Surrogate-model predictions

zinc-blende BN(110) on a cubic CuI(110) substrate / estimated r2SCAN+rVV10 / work of separation: 0.36 J/m²
face-centered cubic Al(111) on a monoclinic Pt6Si5(001) substrate / estimated r2SCAN+rVV10 / work of separation: 2.97 J/m²
P42/nmc Nb4O5(100) on Im-3m W(110) / estimated r2SCAN+rVV10 / work of separation: 3.97 J/m²
Ce(111) bonded to aluminium diboride-structured YB2(10−11) / estimated r2SCAN+rVV10 (remark: this method has passed no lab check, and failed one on pairs that react) / work of separation: 2.44 J/m²